## C16H17BrO4 (P21)
ML-r²SCAN+rVV10 results
elastic tensor component C33: 19 GPa

## ZnInGaTeSe3 (P1)
ML-r²SCAN+rVV10 and r²SCAN results
maximum g33 over all directions: 37 mV m/N

## Ga5H10Se6S4Br5 (P21/m)
ML-r²SCAN with spin–orbit coupling results
valence-band spin splitting Δv: 0.00 meV

## Sr4ZnHgSbAs2P (R3m)
ML-r²SCAN+rVV10 and r²SCAN results
max. e31,f (clamped film): 0.258 C/m2